# Properties predicted by machine learning (not first-principles results)

When CuO3Zr (space group Pnma) is calculated with ML-r²SCAN, the electronic permittivity by r2SCAN is 6.04.
We ran ML-r2SCAN+rVV10 and HSE06 on C7H12Cl3NO4S (space group P-1) and found that its electronic permittivity is 2.61.
When NiBO2 (space group I-42d) is calculated with ML-r2SCAN+U and HSE06, the electronic permittivity is 4.34.
When NiCrTeO6 (space group P42nm) is calculated with ML-HSE06, the electronic permittivity is 5.48.
We ran ML-r²SCAN on SeSn (space group Pnma) and found that its electronic permittivity is 15.0.
When Ga2PdSe4 (space group P4_2/mnm) is calculated with ML-r2SCAN+rVV10 and PBEsol+U, the electronic permittivity is 9.0.
We ran ML-r²SCAN on As3In5Se3 (space group Cm) and found that its electronic permittivity by r2SCAN is 9.2.
We ran ML-r2SCAN+U and HSE06 on MnTiF6 (space group P-1) and found that its electronic permittivity is 2.40.